Approximate values from a learned model for real and hypothetical materials

Crystal  Space group  Functional  Density of states at the Fermi level [per eV per atom]
Ti13Zn6AgRhAu3  P-43m  ML-r2SCAN  0.649